Machine-learning estimates, not calculations

Compound	Method	Remark	Result
GdTaO4(001) [P2/c] covered by BiGaO3(010) [Pcca]	ML-predicted r²SCAN+rVV10	-	work of separation per unit area 0.47 J/m^2
Tl(0001) [P6_3/mmc] covered by Pt3Ge(101) [I4/mcm]	ML-predicted r²SCAN+rVV10	-	work of separation per unit area 1.9 J/m^2
Fm-3m Cu(100) on I-42m Cu2CdSnTe4(001)	ML-predicted r²SCAN+rVV10	this method failed a lab check: work of separation	work of separation per unit area 1.47 J/m^2
Sc2C(0001) [P-3m1] covered by TiB2(0001) [P6/mmm]	ML-predicted r²SCAN+rVV10	-	work of separation per unit area 5.06 J/m^2
TeO3(0001) [R-3c] covered by ScAlN2(010) [Pmc2_1] [wurtzite (10-10)]	ML-predicted r²SCAN+rVV10	-	work of separation per unit area 3.27 J/m^2
SiO2(101) [I-42d] covered by ScAlO3(110) [Pnma]	ML-predicted r²SCAN+rVV10	-	work of separation per unit area 3.44 J/m^2
BaBiO3(10-1) [C2/m] covered by RbIO3(11-20) [R3m]	ML-predicted r²SCAN+rVV10	-	work of separation per unit area 0.83 J/m^2
Nb3B4(001) [Immm] covered by MgPd(100) [Pm-3m]	ML-predicted r²SCAN+rVV10	-	work of separation per unit area 4.68 J/m^2
F-43m LiZnP(110) on F-43m SiGe(110)	ML-predicted r²SCAN+rVV10	-	work of separation per unit area 2.11 J/m^2
Fm-3m Li2O(111) on R-3m CdCl2(0001)	ML-predicted r²SCAN+rVV10	-	work of separation per unit area 0.23 J/m^2
MoSi-terminated Mo3Si(001) (A15 type) with a Ga(010) overlayer	ML-predicted r²SCAN+rVV10	this method has passed no lab check, and failed one on pairs that react	interface separation energy 2.68 J/m^2
LaSn3(110) [Pm-3m] covered by TiC(100) [Fm-3m]	ML-predicted r²SCAN+rVV10	-	work of separation per unit area 1.43 J/m^2
CsF(100) [Fm-3m] covered by NbN(100) [Fm-3m]	ML-predicted r²SCAN+rVV10	this method failed a lab check: work of separation	work of separation per unit area 0.5 J/m^2
PaN(111) [Fm-3m] covered by Tc(0001) [P6_3/mmc]	ML-predicted r²SCAN+rVV10	-	work of separation per unit area 4.74 J/m^2
Ti3Se4(10-10) [P6_3/m] covered by ZrTe2(0001) [P-3m1]	ML-predicted r²SCAN+rVV10	-	work of separation per unit area 0.88 J/m^2
NaF(100) [Fm-3m] covered by Co2MnGa(100) [Fm-3m]	ML-predicted r²SCAN+rVV10	this method failed a lab check: work of separation	work of separation per unit area 0.49 J/m^2
AlInAs2(001) [P-4m2] [zincblende (100)] covered by TiSi2(001) [Fddd]	ML-predicted r²SCAN+rVV10	this method failed a lab check: work of separation	work of separation per unit area 1.32 J/m^2
BaWO4(001) [I4_1/a] covered by Tc(10-10) [P6_3/mmc]	ML-predicted r²SCAN+rVV10	this method failed a lab check: work of separation	work of separation per unit area 1.08 J/m^2
BeO2H2(001) [P2_12_12_1] covered by Pd3S(001) [Cmcm]	ML-predicted r²SCAN+rVV10	this method failed a lab check: work of separation	work of separation per unit area 0.65 J/m^2
CaTe(100) [Fm-3m] covered by Bi4Ge3O12(100) [I-43d]	ML-predicted r²SCAN+rVV10	-	work of separation per unit area 0.81 J/m^2
TiSi2(001) (C49 structure) with a Rh(001) overlayer	ML-predicted r²SCAN+rVV10	this method has passed no lab check, and failed one on pairs that react	interface separation energy 5.2 J/m^2
PtSn2(110) [Fm-3m] covered by VRh3(111) [Pm-3m]	ML-predicted r²SCAN+rVV10	-	work of separation per unit area 2.93 J/m^2
Pnma CoB(210) on Im-3m Fe(110)	ML-predicted r²SCAN+rVV10	-	work of separation per unit area 4.86 J/m^2
Si-terminated Mo5Si3(110) (W5Si3 type) with a CuZn(110) overlayer	ML-predicted r²SCAN+rVV10	this method has passed no lab check, and failed one on pairs that react	interface separation energy 2.59 J/m^2
Pnma TiSi(001) on Cmcm KCuO2(010)	ML-predicted r²SCAN+rVV10	this method failed a lab check: work of separation	work of separation per unit area 1.34 J/m^2
Bi2O3(010) (bismite type) with a CuPd(110) overlayer	ML-predicted r²SCAN+rVV10	this method failed a lab check: a work of adhesion's change between two substrates	interface separation energy 0.91 J/m^2
Pd20Te7(01-12) [R-3] covered by ZrTe(10-10) [P-6m2]	ML-predicted r²SCAN+rVV10	-	work of separation per unit area 1.15 J/m^2
MgO(100) [Fm-3m] covered by Pt2Si(101) [I4/mmm]	ML-predicted r²SCAN+rVV10	this method failed a lab check: work of separation	work of separation per unit area 0.82 J/m^2
Fm-3m PbTe(111) on P-3m1 Mg3Sb2(0001)	ML-predicted r²SCAN+rVV10	-	work of separation per unit area 0.89 J/m^2
LaS(100) [Fm-3m] covered by Sr(10-10) [P6_3/mmc]	ML-predicted r²SCAN+rVV10	-	work of separation per unit area 0.7 J/m^2
LaBO3(101) [Pnma] covered by BaSe3(001) [P-42_1m]	ML-predicted r²SCAN+rVV10	-	work of separation per unit area 0.53 J/m^2
Ir(111) [Fm-3m] covered by Ir4Si5(100) [P2_1/m]	ML-predicted r²SCAN+rVV10	-	work of separation per unit area 3.71 J/m^2